Estimates, from a fitted model

Columns: ML-estimated atomic volume [Å³]; ML-estimated Debye temperature [K]; ML-estimated formation enthalpy [eV atom⁻¹]; ML-estimated bulk modulus [gigapascals]
Mg0.2In0.8B2 = 10.95 510 0.03 136
NaK8C4FO2 = 22.8 250 -0.92 23.7
WC3OS2Cl7 [Pc] = 23.7 150 -0.48 9.6
VTbSi = 19.03 330 -0.65 96
Sc6Mn23 = 14.35 410 -0.19 106
Ag2Ca(CO3)2 = 12.37 310 -1.58 71
KH4C6OF = 11.27 280 -0.44 14.6
hexagonal YbBiGa [P6_3mc] = 27.1 170 -0.65 47.9